# Properties predicted by machine learning for real and hypothetical materials (not calculations)

We ran ML-r2SCAN with HSE06 band edges on N on O's site in CuCrO2 (space group R-3m) (in the growth that favours it most) (remark: further charges may be stable) and found that its formation energy with Fermi level in mid gap is 2.53 eV.
When a substitutional carbon impurity at the oxygen site (C_O) in tetragonal Pd2La2O5 (space group P4_2/m) (Δμ at the growth limit of lowest defect ΔH_f) is calculated with ML-r2SCAN with HSE06 band edges (remark: further charges may be stable), the formation energy with Fermi level in mid gap is 7.38 eV.
We ran an ML model of the study of a defect (r2SCAN, against HSE06's band edges) on a rubidium vacancy (V_Rb) in monoclinic CaRbPO4 (space group P2_1/m) (remark: further charges may be stable) and found that its defect's formation energy in mid-gap, under the growth that favours it is -0.67 eV.
When a substitutional zinc impurity at the gallium site (Zn_Ga) in cubic ordered Ga0.25Al0.75Sb (space group P-43m) is calculated with an ML model of the study of a defect (r2SCAN+rVV10, against HSE06's band edges) (remark: further charges may be stable), the defect's formation energy in mid-gap, under the growth that favours it is 0.00 eV.
We ran ML-r2SCAN with HSE06 band edges on Si vacancy in BaAlSiN3 (space group Cc) (in the growth that favours it most) (remark: further charges may be stable) and found that its formation energy with Fermi level in mid gap is 6.19 eV.
We ran ML-r2SCAN with HSE06 band edges on a substitutional zirconium impurity at the erbium site (Zr_Er) in hexagonal SnCuEr3S7 (space group P6_3) (Δμ at the growth limit of lowest defect ΔH_f) (remark: further charges may be stable) and found that its formation energy with Fermi level in mid gap is 0.76 eV.
We ran ML-r2SCAN with HSE06 band edges on a thorium antisite on the tin site (Th_Sn) in tetragonal SnTh3O8 (space group I-42m) (Δμ at the growth limit of lowest defect ΔH_f) (remark: further charges may be stable) and found that its formation energy with Fermi level in mid gap is 0.24 eV.
When a substitutional scandium impurity at the lanthanum site (Sc_La) in tetragonal Cu2La2O2TeS (space group P4mm) (Δμ at the growth limit of lowest defect ΔH_f) is calculated with ML-r2SCAN with HSE06 band edges (remark: further charges may be stable), the formation energy with Fermi level in mid gap is 0.77 eV.